# Learned estimates of DFT results for real and hypothetical materials

Crystal	Symmetry	System	Theory	Ionization potential (IP) [eV]
Cu₂O₅P	Pnnm, No. 58	(010) face, from the bulk band edges	ML-r²SCAN	7.4